Surrogate-model predictions

Compound & Functional & Remark & Work of separation [J/m²] \\
\hline
Pm-3m TbHg(111) on Cmcm HfSi2(001) & estimated r²SCAN+rVV10 & - & 2.5 \\
VH$_2$(110)/TiC(100) junction & estimated r²SCAN+rVV10 & - & 2.5 \\
Sb(0001) in contact with W$_2$C(101) & estimated r²SCAN+rVV10 & this method has passed no lab check, and failed one on pairs that react & 1.8 \\
PtSe$_2$(0001)/ZrSi(111) junction & estimated r²SCAN+rVV10 & - & 1.1 \\
Sr(111) in contact with CoSi(110) & estimated r²SCAN+rVV10 & this method has passed no lab check, and failed one on pairs that react & 2.1 \\
Li(110) on ZrO2(110) (polar orthorhombic hafnia structure) & estimated r²SCAN+rVV10 & this method failed a lab check: a work of adhesion's change between two substrates & 1.5 \\
Ho(0001)/KLuS$_2$(10$\bar{1}$4) junction & estimated r²SCAN+rVV10 & this method failed a lab check: work of separation & 1 \\
BaNiF$_6$(11$\bar{2}$0)/BAsO$_4$(100) junction & estimated r²SCAN+rVV10 & - & 0.1 \\
Sr(111) in contact with LaScO$_3$(001) & estimated r²SCAN+rVV10 & this method failed a lab check: a work of adhesion's change between two substrates & 0.8 \\
CsCl(110)/cubic CuI(110) junction & estimated r²SCAN+rVV10 & - & 0.3 \\
V$_3$Sb(100)/LaBO$_3$(101) junction & estimated r²SCAN+rVV10 & this method failed a lab check: work of separation & 1.5 \\
CuAu(101) in contact with CaO(001) & estimated r²SCAN+rVV10 & this method failed a lab check: a work of adhesion's change between two substrates & 0.9 \\